Estimates, from a fitted model

# ML-estimated lattice thermal conductivity κ_L [W/(m K)]; ML-estimated melting temperature [K]; ML-estimated average atomic volume [Å³]; ML-estimated enthalpy of formation from the elements [eV/atom]
Ni2 P3 Ta1: 10.4 1500 13.24 -0.68
Bi3 S7 Sb1 Sn1: 0.80 970 24.8 -0.36
Cr1 Ge2: 3.52 1200 14.39 -0.04
Cu1 Fe1 Sb6 (#204): 2.36 810 24.5 -0.05
MnLuGe: 6.4 1700 18.53 -0.63
La0.819Ho0.091Co4P11.97: 10.9 1600 14.30 -0.59
Ta0.81Pd0.9Ni0.1Sb: 2.29 1500 19.17 -0.40
ErPd0.99Pt0.01Al: 3.99 1600 19.28 -0.91